SrFe2O4 (Cmcm), (130) surface by ML-r2SCAN -> surface energy σ 0.72 J m⁻²
orthorhombic Co5Ir (#38), (113) face by ML-r2SCAN -> surface energy σ 2.36 J m⁻²
Rb2ZnSnTe4 (I-42m), (001) surface by ML-r2SCAN -> surface energy σ 0.24 J m⁻²
hexagonal ZnPdO3 (#185), (11-20) face by ML-r2SCAN -> surface energy σ 1.30 J m⁻²
orthorhombic K4Li3Tl2Ga3F18 (#71), (001) face by ML-r2SCAN -> surface energy σ 0.37 J m⁻²
trigonal Ti2Zn2C3 (#164), (10-13) face by ML-r2SCAN -> surface energy σ 1.24 J m⁻²
Ba7PdGa16Te16Se16 (C2), (100) surface by ML-r2SCAN -> surface energy σ 0.35 J m⁻²
orthorhombic Ni5AlSi2 (#71), (010) face by ML-r2SCAN -> surface energy σ 1.88 J m⁻²
LiCaSi (Pnma), (210) surface by ML-r²SCAN+rVV10 -> surface energy σ 0.83 J m⁻²
monoclinic Ba2YHg3P7 (#5), (22-3) face by ML-r2SCAN -> surface energy σ 0.56 J m⁻²
cubic ZrTaBe4 (#216), (210) face by ML-r2SCAN -> surface energy σ 2.47 J m⁻²
trigonal Na2(NH3)2B12H12 (#164), (10-11) face by ML-r²SCAN+rVV10 -> surface energy σ 0.14 J m⁻²
orthorhombic Ca2Sc2O5 (#46), (011) face by ML-r²SCAN+rVV10 -> surface energy σ 1.46 J m⁻²
tetragonal BaMn2ZnAs2F2 (#129), (112) face by ML-r2SCAN -> surface energy σ 0.66 J m⁻²
tetragonal La3VN5 (#140), (110) face by ML-PBEsol -> surface energy σ 1.04 J m⁻²
rhombohedral Sr3Sc2O6 (#167), (11-20) face by ML-r²SCAN+rVV10 -> surface energy σ 1.17 J m⁻²
monoclinic Bi23O28 (#8), (021) face by ML-r²SCAN+rVV10 -> surface energy σ 0.47 J m⁻²
tetragonal Zr2Pt9Sb (#123), (111) face by ML-r2SCAN -> surface energy σ 1.59 J m⁻²
Ca2(OH)3Br (C2/m), (110) surface by ML-r²SCAN+U -> surface energy σ 0.39 J m⁻²
rhombohedral Fe6Si (#166), (01-12) face by ML-r2SCAN -> surface energy σ 2.44 J m⁻²
Y2Te2Se (Pmc21), (012) surface by ML-r²SCAN+rVV10 -> surface energy σ 0.63 J m⁻²
Fe5V2Al (I4/mmm), (001) surface by ML-r2SCAN -> surface energy σ 2.37 J m⁻²
Sr2Cu(SeO3)3 (P-1), (1-10) surface by ML-r²SCAN+U -> surface energy σ 0.36 J m⁻²
rhombohedral MgHfN2 (#166), (0001) face by ML-r2SCAN -> surface energy σ 1.97 J m⁻²
cubic RbI (#221), (211) face by ML-r²SCAN+rVV10 -> surface energy σ 0.25 J m⁻²
orthorhombic Be2P2O7 (#62), (101) face by ML-r2SCAN -> surface energy σ 0.64 J m⁻²
monoclinic RbBO2N4 (#15), (001) face by ML-r²SCAN+rVV10 -> surface energy σ 0.21 J m⁻²
rhombohedral In3Al2AsSb4 (#146), (01-12) face by ML-r²SCAN+rVV10 -> surface energy σ 0.64 J m⁻²
orthorhombic Cu2BeGeSe2S2 (#31), (010) face by ML-r2SCAN -> surface energy σ 0.30 J m⁻²
KAu2As (I-42d), (102) surface by ML-r²SCAN+rVV10 -> surface energy σ 0.49 J m⁻²
rhombohedral Ca3CN3 (#148), (10-11) face by ML-r2SCAN -> surface energy σ 0.91 J m⁻²
tetragonal HfTa2In (#131), (212) face by ML-r²SCAN+rVV10 -> surface energy σ 2.22 J m⁻²